Surrogate-model predictions

{"compound": "monoclinic HfO2", "system": "Si_O substitution beside Ag substituting for Hf", "method": "surrogate HSE06", "binding energy (positive if they attract) (between neutral defects) [eV]": 7.5}